Learned estimates of DFT results for known or invented materials.

We ran ML-HSE06, on the structure from r²SCAN+U on CaMn<sub>2</sub>HfO<sub>6</sub> in No. 146 and found that its electronic permittivity is 5.91.